Estimates, from a fitted model

# ML-estimated formation enthalpy [eV/atom]; ML-estimated volume modulus [gigapascals]; ML-estimated volume per atom [Å³ per atom]; ML-estimated characteristic Debye temperature [kelvin]
Ag4Zn = -0.02 100 16.49 217
AgAl5Se8 = -1.0 43 24.4 249
Ti3Au4 = -0.42 160 16.71 267
Ba3BI3F6 = -3.2 27 24.7 162
Mg2Ni7 = -0.14 140 12.37 394
GeBMo = -0.32 210 12.13 575
TbTi6Sn6 = -0.51 100 20.2 360
P2_1/c ScI3 = -1.4 14 38.4 132